At the ML-r2SCAN+rVV10 level, the (33-1) surface plane of CaMn2Te3 [Cc] shows a surface energy of 0.45 J m⁻². At the ML-DFT-r2SCAN level, MnGaN2 [Immm] shows a predicted E_gap of 0.00 eV. At the ML-r2SCAN+rVV10 level, the (120) surface plane of ordered BeSn0.5Si0.5P2 [Pmn21] shows an IP of 5.47 eV. According to ML-HSE06 + spin-orbit coupling, the In0.3125Ga0.6875As0.3125Sb0.6875/InP0.25As0.75 heterojunction, coherently strained to (001)-oriented AlSb (remark: this method failed a lab check) has a valence band offset E_v(first layer) − E_v(second layer) of 0.49 eV. At the ML-DFT-HSE06 level, TlNb3O8 [Immm] shows an E_f of -2.49 eV per atom. At the ML-DFT-r2SCAN level, NaInO(SO4) [C2/c] shows a valence-band hole effective mass of 3.14 m0. At the ML-DFT-r2SCAN level, CrRu2Si6 [C222] shows a predicted E_gap of 0.40 eV. At the ML-r2SCAN+rVV10 level, the (11-1) surface of Ge(TaO3)2 [P21/c] (from the bulk band edges) shows an IP of 6.87 eV. At the ML-r2SCAN+rVV10 level, Cs2Hg3Cl8 [C2/m] shows an E_f of -1.33 eV per atom. According to ML-DFT-HSE06, the (10-2) surface of Ni3(PO4)2 [P21/c] (from the bulk band edges) has an IP of 8.65 eV. At the ML-r2SCAN+rVV10, without spin-orbit coupling, averaged at 300 K level, MnZn2SbI3 [Pmm2] shows a mean hole effective mass m_h* of 0.42 m0. According to ML-r2SCAN+rVV10, 1L-PtTe2 supported on Rh (110) has an unrelaxed W_sep of 2.33 J m⁻².